Q: What does ML-DFT-HSE06 give for tin-site antimony in BaSn2O3 (space group C2/c, no. 15) (remark: further charges may be stable)?
A: The trap depth E_c − E_t (1+/0) is 0.36 eV.

Task: estimate the ML-DFT-r2SCAN result for Y7In16 (space group I-42m).
Answer: ρλ along the worst axis 33.5 ×10⁻¹⁶ Ω m²